ML-r2SCAN+rVV10 gives the (10-1) surface of HfZr2TiO8 [P21] a surface energy per unit area of 1.6 J/m2.

an ML model of the study of adsorption in HSE06+D4 (starting from r2SCAN+rVV10's structures) predicts that the (130) surface of MgBa2Se3 [Cc] has an adsorption energy ΔE_O calculated with HSE06+D4 of 1.2 eV.

ML-LDA gives a half-Heusler ZrPdBi(210) slab a surface energy per unit area of 1.0 J/m2.

ML-r²SCAN gives a-Al2O3 covered by crystalline NbPt (remark: a learned potential made the glass) a work of separation W_sep without relaxation of 2.9 J/m2.

ML-r2SCAN+rVV10 gives Nb(110) on B-ended NbB2(0001) (aluminium diboride structure) (remark: this method failed a lab check) a W_sep of 5.9 J/m2.

ML-r²SCAN gives Ba2 In1 O6 Sb1 [C2/m] a predicted band-gap energy of 2.0 eV.

ML-DD-RSH-CAM gives Br vacancy in K2SeBr6 [P4/mnc] (remark: further charges may be stable) a transition level ε(+/0) measured from the VBM of 1.8 eV.

ML-r²SCAN gives Ca1 Ga2 Pt4 [P42/mnm] a ΔH_f of -0.8 eV atom⁻¹.